Values estimated by a neural network.

Calculations on Mg3Ti12Si4Ag3Ir3 (space group Pnma) with ML-r2SCAN meta-GGA yield an orientation-averaged linear expansion coefficient α(300 K) of 9.2 ppm/°C.
Calculations on InB2 (space group P6/mmm) with ML-r2SCAN, quasi-harmonic to first order yield an αV/3 at room temperature (r2SCAN) of 13.8 ppm/°C.
Calculations on Ca3BeAl2Si3O13 (space group P21/c) with ML-r2SCAN, quasi-harmonic to first order yield an αV/3 at room temperature (r2SCAN) of 6.5 ppm/°C.
Calculations on IrHf6Fe5 (space group R3m) with ML-r2SCAN, quasi-harmonic to first order yield an αV/3 at room temperature (r2SCAN) of 7.4 ppm/°C.